Neural-network predictions for known or invented materials (not simulated directly)

crystal  symmetry  theory  me* [mₑ]
LaYH2Br4  P-6m2  ML-r²SCAN+rVV10  5.9